Estimated by a model fitted to DFT

Task: estimate the ML-r2SCAN+rVV10 result for a film of K$_2$S(111) on KErTe$_2$(0001).
Answer: work of separation (WoS) 0.53 J/m2

Task: estimate the ML-r2SCAN+rVV10 result for a film of IrGe(101) on MoC(10$\bar{1}$0).
Answer: work of separation (WoS) 3.57 J/m2

Task: estimate the ML-r2SCAN+rVV10 result for a film of NdGa$_2$(0001) on TiSi(001).
Answer: work of separation (WoS) 2.58 J/m2

Task: estimate the ML-r2SCAN+rVV10 result for P-6m2 MoC(10-11) on Cmcm NiB(110).
Answer: work of separation (WoS) 5.15 J/m2

Task: estimate the ML-r2SCAN+rVV10 result for a film of Fe(110) on BaH$_2$(001) (remark: this method failed a lab check: work of separation).
Answer: work of separation (WoS) 1.2 J/m2

Task: estimate the ML-r2SCAN+rVV10 result for a film of SrRuO$_3$(010) on ZrGe(110).
Answer: work of separation (WoS) 3.15 J/m2

Task: estimate the ML-r2SCAN+rVV10 result for the cubic K2PtCl6(100)/tetragonal HfO2(001) interface.
Answer: work of separation (WoS) 0.28 J/m2

Q: What does ML-r2SCAN+rVV10 give for a film of RbSmO$_2$(0001) on tetragonal HfO$_2$(101)?
A: The work of separation (WoS) is 0.42 J/m2.